# A fitted model's guesses for known or invented materials (not calculations)

[ML-HSE06] BaCa2C2N4 [P-1, triclinic]: estimated band-gap energy = 2.57 eV
[ML-r2SCAN] Mg3MoN4 [Pmn2_1, orthorhombic]: electron effective mass m* = 3.9 m0